Estimated by a model fitted to DFT

{"formula": "film of P4/mmm MnPt(001) on P4/nmm TaMoN(001)", "xc": "estimated r²SCAN+rVV10", "work of separation [J/m²]": 2.48}
{"formula": "film of P4/mbm Nb₃B₂(100) on Fd3̄m LiGa(110)", "xc": "estimated r²SCAN+rVV10", "work of separation [J/m²]": 2.57}